Estimates from a network trained on simulations for materials that may not exist

Compound & Space group & Case & Functional & Remark & Result \\
\hline
PbBa$_{3}$S$_{4}$ & #25 & - & ML-r2SCAN+rVV10 & - & hole mass 0.6 m_e \\
Ag$_{2}$TlSc$_{2}$Sb$_{2}$S$_{11}$ & #5 & neutral S-site vacancy (VS), S-rich chemical potentials & ML-DFT (r2SCAN) & - & formation energy -0.1 eV \\
BeI2 & Ibam & (121) surface, from the bulk band edges & ML-r2SCAN+rVV10 & - & ionization potential 6.6 eV \\
Ga$_{2}$SiRu$_{3}$O$_{18}$ & #113 & N-on-O substitution (NO) & ML-r2SCAN with HSE06 band edges & further charges may be stable & transition level above valence band (0/-1) 1.8 eV \\